Values estimated by a neural network for known or invented materials

Task: estimate the ML model of a dielectric-dependent hybrid + spin-orbit coupling result for the interface of PbTiO₃ with BaZr₀.₅Sn₀.₅O₃, (001) orientation, at the in-plane lattice constant of LaScO₃ (remark: this method failed a lab check).
Answer: valence band offset E_v(PbTiO₃) − E_v(BaZr₀.₅Sn₀.₅O₃) 1.56 eV

Q: What does an ML model of a dielectric-dependent hybrid + spin-orbit coupling give for the interface of SrSn₀.₇₅Ge₀.₂₅O₃ with AgTaO₃, (001) orientation, at the in-plane lattice constant of Ba₀.₅Sr₀.₅TiO₃ (remark: this method failed a lab check)?
A: The valence band offset E_v(SrSn₀.₇₅Ge₀.₂₅O₃) − E_v(AgTaO₃) is -0.98 eV.